Cu₂ZnSnSe₄(001) [I-4]/BaTiO₃(100) [P4mm] interface, coincidence cell 2 / ML-r²SCAN+rVV10 with HSE06 band edges / valence band offset (film relative to the substrate) 2.11 eV
MgS(100) [Fm-3m]/Cs₂HgO₂(110) [I4/mmm] interface / ML-r²SCAN+rVV10 with HSE06 band edges / valence band offset (film relative to the substrate) 1.08 eV
P63/mmc Li3P(0001) on P3221 SiO2(10-10) / ML-r²SCAN+rVV10 with HSE06 band edges / valence band offset (film relative to the substrate) 4.26 eV
Fm-3m MgS(100) on R-3m NaN3(01-12) / ML-r²SCAN+rVV10 with HSE06 band edges / valence band offset (film relative to the substrate) 1.33 eV
P-3m1 BaMg2Bi2(0001) on R-3m SrNiF6(11-20) / ML-r²SCAN+rVV10 with HSE06 band edges / valence band offset (film relative to the substrate) 3.56 eV
I41/amd ScVO4(100) on I41/amd YVO4(100) / ML-r²SCAN+rVV10 with HSE06 band edges / valence band offset (film relative to the substrate) 0.06 eV
ZnO(11-20) [P6₃mc]/CdZnTe₂(001) [P-4m2] [zincblende (100)] interface / ML-r²SCAN+rVV10 with HSE06 band edges / valence band offset (film relative to the substrate) -1.67 eV
BaHCl(001) [P4/nmm]/TlInS₂(0001) [P6₃/mmc] interface / ML-r²SCAN+rVV10 with HSE06 band edges / valence band offset (film relative to the substrate) -2.11 eV
Cu₃VSe₄(100) [P-43m]/NaCl(100) [Fm-3m] interface / ML-r²SCAN+rVV10 with HSE06 band edges / valence band offset (film relative to the substrate) 2.91 eV
BaI₂(100) [Pnma]/BaTiO₃(11-20) [R3m] interface / ML-r²SCAN+rVV10 with HSE06 band edges / valence band offset (film relative to the substrate) 1.22 eV
AlInN₂(100) [Pmc2₁] [wurtzite (11-20)]/AgAlSe₂(110) [I-42d] interface / ML-r²SCAN+rVV10 with HSE06 band edges / valence band offset (film relative to the substrate) -0.49 eV
InAs(110) [F-43m]/CuGaS₂(101) [I-42d] interface / ML-r²SCAN+rVV10 with HSE06 band edges / valence band offset (film relative to the substrate) 0.44 eV
YOF(0001) [R-3m]/InGa₃N₄(010) [Cm] [wurtzite (11-20)] interface / ML-r²SCAN+rVV10 with HSE06 band edges / valence band offset (film relative to the substrate) -1.94 eV
BaGeO₃(001) [P2₁2₁2₁]/SrMg₂As₂(10-11) [P-3m1] interface / ML-r²SCAN+rVV10 with HSE06 band edges / valence band offset (film relative to the substrate) -3.85 eV
SrBr₂(001) [P4/n]/ZnSe(110) [F-43m] interface / ML-r²SCAN+rVV10 with HSE06 band edges / valence band offset (film relative to the substrate) -1.36 eV
ZnTe(110) [F-43m]/BaTiO₃(100) [P4mm] interface / ML-r²SCAN+rVV10 with HSE06 band edges / valence band offset (film relative to the substrate) 2.43 eV
SrCl₂(111) [Fm-3m]/YN(100) [Fm-3m] interface / ML-r²SCAN+rVV10 with HSE06 band edges / valence band offset (film relative to the substrate) -4.16 eV
AgAlTe₂(110) [I-42d]/Rh₂S₃(100) [Pbcn] interface / ML-r²SCAN+rVV10 with HSE06 band edges / valence band offset (film relative to the substrate) -0.04 eV
K₂PtCl₄(201) [P4/mmm]/Gd₃BiO₃(001) [C2/m] interface / ML-r²SCAN+rVV10 with HSE06 band edges (remark: 4f levels left out) / valence band offset (film relative to the substrate) -3.15 eV
LaGaO₃(110) [Pnma]/Bi₂O₂Se(101) [I4/mmm] interface / ML-r²SCAN+rVV10 with HSE06 band edges / valence band offset (film relative to the substrate) -2.07 eV
KI(100) [Fm-3m]/NaCl(100) [Fm-3m] interface / ML-r²SCAN+rVV10 with HSE06 band edges / valence band offset (film relative to the substrate) 1.71 eV
KMgH₃(110) [Pm-3m]/PbTe(110) [Fm-3m] interface / ML-r²SCAN+rVV10 with HSE06 band edges / valence band offset (film relative to the substrate) -1.79 eV
NaCl(100) [Fm-3m]/CaCN₂(01-12) [R-3m] interface / ML-r²SCAN+rVV10 with HSE06 band edges / valence band offset (film relative to the substrate) -2.17 eV
F-43m CuBr(110) on Fm-3m TmN(100) / ML-r²SCAN+rVV10 with HSE06 band edges (remark: 4f levels left out) / valence band offset (film relative to the substrate) -0.41 eV
HfO₂(001) [Pbca]/Zn₃Mo₂O₉(101) [P2₁/m] interface, coincidence cell 2 / ML-r²SCAN+rVV10 with HSE06 band edges / valence band offset (film relative to the substrate) -0.74 eV
Ca₃PN(110) [Pm-3m]/Al₂O₃(01-12) [R-3c] interface / ML-r²SCAN+rVV10 with HSE06 band edges / valence band offset (film relative to the substrate) 4.39 eV
BaTiO₃(100) [Amm2]/Ag₃AsSe₃(11-20) [R3c] interface / ML-r²SCAN+rVV10 with HSE06 band edges / valence band offset (film relative to the substrate) -2.81 eV
TiS₃(001) [P2₁/m]/Cs₂ZrCl₆(100) [Fm-3m] interface / ML-r²SCAN+rVV10 with HSE06 band edges / valence band offset (film relative to the substrate) 0.98 eV
Cs₂S(100) [Pnma]/CdP₂(100) [Pna2₁] interface, coincidence cell 3 / ML-r²SCAN+rVV10 with HSE06 band edges / valence band offset (film relative to the substrate) -0.38 eV
Fm-3m SrO(100) on F-43m InP(110) / ML-r²SCAN+rVV10 with HSE06 band edges / valence band offset (film relative to the substrate) -1.39 eV
Imm2 SrSi6N8(100) on F-43m AlP(100) / ML-r²SCAN+rVV10 with HSE06 band edges / valence band offset (film relative to the substrate) -1.05 eV
Pnnm InS(010) on R-3m MgAl2Se4(0001), fit 2 / ML-r²SCAN+rVV10 with HSE06 band edges / valence band offset (film relative to the substrate) -1.40 eV